# Output of a DFT surrogate (not simulated directly)

Formula & Symmetry & System & Functional & Remark & Result \\
\hline
SnZnAu4Mg2 (01-15) & R-3m, #166 & - & ML-r2SCAN & - & workfunction 4.30 eV \\
Cd3TiSi2O9 & P3m1, #156 & - & ML-HSE06, on the structure from r²SCAN & - & electronic contribution to the relative permittivity at the HSE06 level 3.61 \\
TiZrC (201) & Pmmn, #59 & - & ML-RPBE & - & energy of nitrogen adsorption with the revised Perdew–Burke–Ernzerhof (RPBE) functional -3.18 eV \\
NbCr2MnO8 & Cmmm, #65 & - & ML-HSE06 & - & predicted energy band gap 0.00 eV \\
Sr0.5Pb0.5Zr0.75Ti0.25O3/K0.5Ag0.5TaO3 on a (001) AgNbO3 substrate & - & - & an ML model of a dielectric-dependent hybrid + spin-orbit coupling & this method failed a lab check & VBO (Sr0.5Pb0.5Zr0.75Ti0.25O3 − K0.5Ag0.5TaO3) 0.85 eV \\
CoScTm & I41/amd, #141 & - & ML-r2SCAN & - & bulk modulus B_0 67 GPa \\
Cu11P & P4/mmm, #123 & - & ML-r2SCAN & - & modulus of rigidity 48.0 GPa \\
HgSrI2 & R-3m, #166 & - & ML-HSE06 & - & predicted energy band gap 3.86 eV \\
amorphous Ge0.39Sb0.13Se0.48 & - & - & ML-r²SCAN+rVV10 & a learned potential made the glass & formation energy -0.10 eV/atom \\
TaInC2 (10-110) & R-3m, #166 & - & ML-r²SCAN+rVV10 & - & specific surface energy 1.06 J m⁻² \\
α-GaLi5O4 & - & temperature: 300 & ML-r2SCAN & - & r2SCAN-BTE orientationally averaged lattice thermal conductivity at 300 K in the isotopically pure limit 6.3 W/(m K) \\
YAg(110) (Pm-3m) grown on GeS(100) (Pnma) & - & - & ML-r²SCAN+rVV10 & this method failed a lab check & W_sep 1.78 J m⁻² \\
CoSb2O7 & P-1, #2 & - & ML-r²SCAN+U & - & effective mass of electrons 7.8 m0 \\
SnCu2Ca2 (131) & Cmmm, #65 & - & ML-r2SCAN & - & workfunction 3.27 eV \\
AgYTe2(100) (P-421m) with a HoMg(100) (Pm-3m) overlayer & - & - & ML-r²SCAN+rVV10 with HSE06 band edges & this method failed a lab check; 4f levels left out & electron barrier height 0.47 eV \\
Ga4In21NdO39 & R3m, #160 & - & ML-r2SCAN & - & total (electronic + ionic) dielectric constant 12.5 \\
Ti2MgP2O10 & C2/c, #15 & - & ML-r2SCAN & - & average linear thermal expansivity at T = 300 K 5.1 ×10⁻⁶ K⁻¹ \\
Al2SiO5 & C2/c & (001) surface & ML-r2SCAN & - & specific surface energy 1.65 J m⁻² \\
NbN(100)/monolayer MoS2 & - & - & ML-r²SCAN+rVV10 & - & work of separation without relaxation 1.23 J m⁻² \\
amorphous Ca0.54Ge0.18Si0.07Te0.21 & - & - & ML-r²SCAN+D3 & a learned potential made the glass & formation energy -1.26 eV/atom \\
crystalline ReZr in contact with a-HfO2, with 2 O/nm² at the interface & - & - & ML-r2SCAN & a learned potential made the glass; this method failed a lab check & Φ_m,eff 3.63 eV \\
Ge3N4 & P63/m, #176 & neutral V_N defect, N-rich & ML-r2SCAN & - & energy of formation 3.04 eV \\
Sn2YAs2 & I4/mmm, #139 & - & ML-r2SCAN & without LO-TO splitting & maximum zone-center phonon frequency (no LO-TO splitting) 196 cm^-1 \\
IrRu3Y2 & P63/mmc, #194 & - & ML-r2SCAN & - & plasma frequency ω_p 3.51 eV \\
V2Y2O7 (010) & P-1, #2 & from the bulk band edges & ML-HSE06 & - & ionisation energy 4.78 eV \\
CdSc2Si2 & P31c, #159 & - & ML-r²SCAN+rVV10 & - & formation energy per atom -0.62 eV/atom \\
Mg14ZnAl & Pbam & - & ML-r2SCAN & - & bulk modulus B_0 42.4 GPa \\
Co12Sb4N3 & I4/mmm, #139 & - & ML-r2SCAN & - & predicted energy band gap 0.00 eV \\
Mn in Pt at 650 K & - & - & ML-r2SCAN & - & segregation free energy at grain boundaries (ΔF_seg) 0.09 eV \\
MoCu2Se4 & I-42m, #121 & Se_Cu defect & ML-r²SCAN+rVV10 with HSE06 band edges & further charges may be stable & (+/0) charge transition level above the VBM 0.61 eV \\
ScY2N3 & Pnma, #62 & - & ML-HSE06 with spin-orbit coupling where it matters, over all directions & - & effective mass of electrons 0.28 m0 \\
VTi3HfY10C2 (001) & P2/m, #10 & - & ML-r2SCAN & - & workfunction 3.08 eV \\